Estimated by a model fitted to DFT

ML-r2SCAN gives interstitially diffusing In, q = +1 in HfO2 (monoclinic) a migration barrier of 2.22 eV.
ML-predicted r2SCAN predicts that interstitial Pt [0] in GaP (zinc-blende) has a migration barrier of 0.65 eV.
ML-estimated r2SCAN gives F on As moving with a neighbouring V_As [+3] in In0.5Ga0.5As, with In and Ga in alternate (001) planes (the real alloy is mostly random) a migration enthalpy of 2.21 eV.
estimated HSE06 gives mobile interstitial Se, q = -2 in GeO2 in P42/mnm (rutile) a kinetic barrier to long-range diffusion of 1.08 eV.
ML-estimated r2SCAN predicts that Cl interstitial carrying total charge -1 in Y2O3 (bixbyite) has a migration energy of 1.54 eV.
ML-r2SCAN predicts that the Br_O-V_O pair [+3] in Y3Al5O12 (garnet) has a migration barrier of 2.06 eV.
surrogate HSE06 predicts that Cr interstitial [+2] in LaAlO3 in R-3c (rhombohedral) has a long-range migration barrier of 1.55 eV.
ML-predicted r2SCAN predicts that Al migration by the interstitial mechanism in MgO in Fm-3m (rock-salt, charge -1) has a migration barrier of 1.24 eV.
estimated r2SCAN predicts that As_int with charge -1 in ZrSiO4 in I41/amd (zircon-type) has a migration barrier of 0.62 eV.
estimated HSE06 predicts that substitutional Ta on the Zr sublattice diffusing with a Zr vacancy, q = -3 in tetragonal ZrO2 has a migration energy of 3.66 eV.
ML-predicted HSE06 predicts that the +2 state of W_Ge–V_Ge pair in Ge in Fd-3m (diamond-cubic) has a migration barrier of 1.7 eV.
surrogate HSE06 predicts that W in interstitial configuration, q = +4 in Al2O3 (corundum) has a kinetic barrier to long-range diffusion of 4.02 eV.
ML-estimated r2SCAN gives Zr atom at an interstitial site carrying total charge 0 in 3C-SiC a hopping barrier for long-range diffusion of 1.77 eV.
ML-r2SCAN predicts that the +2 state of interstitial Si in WS2 in P63/mmc (bulk 2H) has a kinetic barrier to long-range diffusion of 1.32 eV.
ML-predicted r2SCAN gives Ta atom at an interstitial site, q = +2 in tetragonal SrTiO3 a migration energy of 2.16 eV.
ML-r2SCAN gives Ta on Ga moving with a neighbouring V_Ga in the -3 charge state in Ga2O3 (β-phase) a migration barrier of 2.54 eV.